Rough figures, taken from calculations and perturbed at random

Task: estimate the approximate HSE result for a complex of a C dopant on an O site and H in an interstitial position in hafnium(IV) oxide (HfO2) in No. 29 (remark: the host may rearrange around C_O–H_i(+7); C_O–H_i(+7) may not be converged; the host may rearrange around C_O(+6); C_O(+6) may not be converged).
Answer: binding energy of the complex (positive means attraction) for Fermi level at the host's own trapped hole's level -1.14 eV

Task: estimate the approximate HSE result for a complex of a Li dopant on a Zn site and a N dopant on an O site in indium gallium zinc oxide (InGaZnO4) in No. 10 (compositionally ordered alloy) (remark: Li_Zn–N_O(+4) has rearranged away from the named sites; Li_Zn–N_O(+4) may not be converged; N_O(+4) may not be converged).
Answer: binding energy of the complex (positive means attraction) for Li_Zn (q = 0) + N_O (q = +4) -> (Li_Zn–N_O) (q = +4) 1.06 eV

Q: What does approximate HSE give for B on Si's site next to interstitial O in zinc-blende SiGe in F-43m (an ordered alloy) (remark: B_Si(-1) can rearrange into a lower defect)?
A: The binding energy of the complex (positive means attraction) for neutral pair from neutral constituents is 0.28 eV.

Q: What does approximate HSE give for a complex of Bi on a lattice site and a Si interstitial in diamond cubic elemental silicon?
A: The binding energy of the complex (positive means attraction) for Bi_Si (q = +1) + Si_i (q = -1) -> (Bi_Si–Si_i) (q = 0) is 0.18 eV.